Estimates, from a fitted model

# ML-estimated S-wave velocity [km·s⁻¹]; ML-estimated bulk modulus [GPa]; ML-estimated α_L [10⁻⁶/K]; ML-estimated energy of formation [eV per atom]
Ba2CrTe2HO10: 2.65 76 12 -2.05